ML-r2SCAN on a learned potential's paths gives Hg_{i} migration in ZnHg5O6 [No. 12] (ion charge: 2, path: the easiest) a migration barrier of 0.30 eV.
ML-r2SCAN on a learned potential's paths gives Zn vacancy hopping in ilmenite-type MnZnO3 (ion charge: 1, path: the easiest) a migration barrier of 0.91 eV.
ML-r2SCAN+rVV10 on a learned potential's paths predicts that Se migration by the vacancy mechanism in GeSiTeSe3 [P1] (charge: -2, path: the easiest) has a migration barrier of 0.94 eV.
ML-r2SCAN+U on a learned potential's paths predicts that Sr vacancy hopping in SrMoV2O8 [No. 2] (ion charge: 2, path: the easiest) has a migration barrier of 2.14 eV.
ML-r2SCAN+rVV10 on a learned potential's paths gives S vacancy hopping in TiHfBa4Se4S4 [No. 1] (ion charge: -2, path: the easiest) a migration barrier of 1.08 eV.
ML-HSE06 on a learned potential's paths predicts that Sr vacancy hopping in Cu2SrO4 [No. 88] (ion charge: 2, path: the easiest) has a migration barrier of 1.79 eV.
ML-r2SCAN on a learned potential's paths predicts that Ra vacancy hopping in RaSiF6 [No. 216] (ion charge: 2, path: the easiest) has a migration barrier of 1.91 eV.
ML-r2SCAN on a learned potential's paths gives Pt vacancy hopping in BiPt2Te [No. 187] (path: the easiest) a migration barrier of 1.13 eV.